Estimated by a model fitted to DFT

In migration by the interstitial mechanism in WSe2 (P63/mmc) (bulk 2H, charge +1) was studied in ML-r2SCAN, where its migration energy equals 1.51 eV.

Mobile interstitial Au in charge state -1 in zinc-blende InP was studied in ML-predicted r2SCAN, where its kinetic barrier to long-range diffusion equals 0.74 eV.

Interstitial I in charge state -1 in C (Fd-3m) (diamond-cubic) was studied in estimated HSE06, where its energy barrier for diffusion (excluding formation) equals 6.07 eV.

Within estimated HSE06, Mn_B + V_B complex, q = +2 in zinc-blende BAs is found to have a kinetic barrier to long-range diffusion of 3.86 eV.

Al on interstitial sites in the +1 charge state in LiTaO3 (rhombohedral) was studied in ML-estimated r2SCAN, where its hopping barrier for long-range diffusion equals 1.31 eV.

Within estimated r2SCAN, the +2 state of Cu atom at an interstitial site in SiC (P63mc) (4H) is found to have an energy barrier for diffusion (excluding formation) of 1.66 eV.

Within surrogate r2SCAN, Y on interstitial sites in charge state +1 in zinc-blende ZnS is found to have a migration enthalpy of 1.12 eV.

Within ML-r2SCAN, Fe in interstitial configuration in the +2 charge state in wurtzite ZnO is found to have a migration enthalpy of 0.84 eV.